crystal & space group & method & remark & result \\
\hline
InCuBa$_2$ & P2$_1$/m & ML-r2SCAN & - & states at Fermi level 0.398 per eV per atom \\
Zn(0001) on RuO2(110) (rutile structure) & - & ML-r²SCAN+rVV10 & this method failed a lab check & contact angle 1 degrees \\